compound  functional  rigid work of separation [J/m²]
1L-MoS2 supported on CuZn(110)  ML-r2SCAN+rVV10  0.66
1L-BiOBr supported on graphite  ML-r2SCAN+rVV10  0.26
1L-PtTe2 supported on Ru(0001)  ML-r2SCAN+rVV10  1.93
1L-Bi2Te3 supported on As(0001)  ML-r2SCAN+rVV10  0.28
monolayer SnSe on Pb(100)  ML-r2SCAN+rVV10  0.48
monolayer PtSe2 on Sn(101)  ML-r2SCAN+rVV10  0.48
1L-MoSe2 supported on Pd(110)  ML-r2SCAN+rVV10  1.47
1L-WSi2N4 supported on CuZn(110)  ML-r2SCAN+rVV10  0.36
monolayer SnS on TaS2  ML-r2SCAN+rVV10  0.44
monolayer SnO on AuAl2(111)  ML-r2SCAN+rVV10  0.81
monolayer WSSe (S side down) on Zn(0001)  ML-r2SCAN+rVV10  0.45
1L-PbI2 supported on Ti3C2Cl2  ML-r2SCAN+rVV10  0.19
1L-PtSe2 supported on ZrSiTe  ML-r2SCAN+rVV10  0.27
1L-α-In2Se3 (octahedral In down) supported on NiAl(110)  ML-r2SCAN+rVV10  2.31
monolayer PtS2 on Al(110)  ML-r2SCAN+rVV10  1.01
1L-MoTe2 supported on TiSe2  ML-r2SCAN+rVV10  0.30